At the ML-r2SCAN+U level, thallium chromium fluoride (TlCrF6) (R-3, no. 148) (at 300 kelvin) shows a phonon thermal diffusivity Dph of 1.34 mm²/s.

At the ML-r2SCAN+U level, francium rhenium technetium fluoride (Fr10Re2Tc3F30) (P6_3mc, no. 186) (at 300 kelvin) shows a phonon thermal diffusivity Dph of 0.280 mm²/s.

According to ML-r2SCAN, C12H9Cl4NO2 (P-1, no. 2) (at 300 kelvin) has a phonon thermal diffusivity Dph of 0.86 mm²/s.

According to ML-r2SCAN, strontium platinum uranium oxide (SrPtUO6) (C2/m, no. 12) (at 300 kelvin) has a phonon thermal diffusivity Dph of 2.56 mm²/s.

According to ML-r2SCAN+U, Ba2InO4 (P21/c) (at 300 K) has a phonon thermal diffusivity Dph of 0.66 mm²/s.

At the ML-r2SCAN+rVV10 level, AsS3Y (Pnma, no. 62) (at 300 kelvin) shows a phonon thermal diffusivity Dph of 1.37 mm²/s.

At the ML-r2SCAN+U level, magnesium europium cobalt oxide (Mg14EuCoO16) (P3m1, no. 156) (at 300 kelvin) shows a phonon thermal diffusivity Dph of 3.73 mm²/s.

According to ML-r2SCAN, Ba3N6Si2Sr2 (C2/c, no. 15) (at 300 kelvin) has a phonon thermal diffusivity Dph of 1.24 mm²/s.

According to ML-r2SCAN, LuO4Tm (P2/m, no. 10) (at 300 kelvin) has a phonon thermal diffusivity Dph of 5.6 mm²/s.

According to ML-r2SCAN, AlCuGeSb4 (I-4, no. 82) (at 300 kelvin) has a phonon thermal diffusivity Dph of 6.7 mm²/s.

At the ML-r2SCAN level, Mg3ScN3 (P63/mcm) (at 300 K) shows a phonon thermal diffusivity Dph of 4.0 mm²/s.

According to ML-r2SCAN+rVV10, mercury zinc sulfide (HgZnS2) (R3m, no. 160) (at 300 kelvin) has a phonon thermal diffusivity Dph of 1.12 mm²/s.